Learned estimates of DFT results for real and hypothetical materials (not calculations):

Crystal & Symmetry & System & Method & Remark & Result \\
\hline
UK3Te4(10-1) & P2/c & - & ML-r2SCAN+rVV10 & - & γ_surf 0.29 J/m² \\
Au(001) on an Y2Si2O7(110) substrate & - & - & ML-r2SCAN+rVV10 & this method failed a lab check & W_sep 0.77 J/m² \\
MnSb on amorphous HfO2 & - & - & ML-DFT-r2SCAN & a learned potential made the glass; this method failed a lab check & effective gate work function φ_m,eff 4.66 eV \\
Zr3Sb on amorphous SiO2 & - & - & ML-DFT-r2SCAN & a learned potential made the glass & unrelaxed W_ad 1.21 J/m² \\
Ca0.5Pb0.5SnO3/KTa0.25Sb0.75O3 heterojunction, pseudomorphic on Na0.5Ag0.5NbO3(001) & - & - & an ML model of a dielectric-dependent hybrid+SOC & this method failed a lab check & CBO (KTa0.25Sb0.75O3 − Ca0.5Pb0.5SnO3) -1.49 eV \\
Al host with F solute at T = 750 K & - & - & ML-DFT-r2SCAN & - & grain boundary segregation free energy -0.73 eV \\
Sr3Ba2As4 & P21/c & Sn_As, in the growth regime where the defect forms most readily & ML-r2SCAN+rVV10 with HSE06 band edges & further charges may be stable & formation energy (E_F = E_g/2) 0.63 eV \\
MgBi4S7 & P-3m1 & - & ML-optB86b-vdW & - & estimated E_gap 0.79 eV \\
YAsO4 & Pnma & V_O^{0}, O-rich conditions & ML-r2SCAN+U & - & formation energy E_f 2.55 eV \\
AlYO3 & Pm-3m & V_O^{0}, O-rich conditions & ML-DFT-HSE06 & - & formation energy E_f 6.23 eV \\
GaCuS2(110) & I-42d & - & ML-RPBE & - & oxygen adsorption energy calculated with the RPBE functional 1.99 eV \\
LaGaO3/K0.5Ag0.5NbO3 heterojunction, pseudomorphic on LaScO3(001) & - & - & an ML model of a dielectric-dependent hybrid+SOC & this method failed a lab check & VBO (LaGaO3 − K0.5Ag0.5NbO3) -0.39 eV \\
film of a-Zr0.6Nb0.4O2.2 on GaN & - & - & ML-r2SCAN with hybrid band edges & a learned potential made the glass; this method failed a lab check & electron barrier height 0.95 eV \\
bilayer Ta2CuS4 & - & - & ML-r2SCAN+rVV10 & this method failed a lab check & work of separation W_sep 0.400 J/m² \\
CuMoSi metallic glass (atomic ratio Cu:Mo:Si = 59:24:17) & - & - & ML-DFT-r2SCAN & a learned potential made the glass & energy of formation ΔE_f 0.07 eV atom⁻¹ \\
AlAs0.3125P0.6875/Al0.375Ga0.625As heterojunction, pseudomorphic on InSb(001) & - & - & ML-HSE06+SOC & this method failed a lab check & CBO (Al0.375Ga0.625As − AlAs0.3125P0.6875) -0.06 eV \\
P-3m1 SrMg2Sb2(0001)/P-3m1 Co2AlSi2(01-11) junction & - & - & ML-r2SCAN+rVV10 & this method failed a lab check & W_sep 1.48 J/m² \\
fcc Cu & - & isolated Ge solute atom & ML-DFT-r2SCAN & - & enthalpy of solution from the pure element 0.05 eV \\
TiWV2 & I4/mmm & (100) surface & ML-DFT-r2SCAN & - & work function Φ 3.95 eV \\
TlEr2Te2O6F4 & P-1 & - & ML-DFT-r2SCAN & - & low-frequency dielectric constant 13.0 \\
Sn2Au4GeAs & I4/mmm & - & ML-DFT-r2SCAN & - & Drude plasma frequency 8.36 eV \\
PdScSb & F-43m & C_Sb, in the growth regime where the defect forms most readily & ML-r2SCAN with HSE06 band edges & further charges may be stable & formation energy (E_F = E_g/2) 4.15 eV \\
AgMg(110) on a rock salt-structured TaN(001) substrate & - & - & ML-r2SCAN+rVV10 & this method failed a lab check & W_sep 1.75 J/m² \\
FeHfTaSi metallic glass (atomic ratio Fe:Hf:Ta:Si = 40:23:19:18) & - & - & ML-DFT-r2SCAN & a learned potential made the glass & energy of formation ΔE_f -0.12 eV atom⁻¹ \\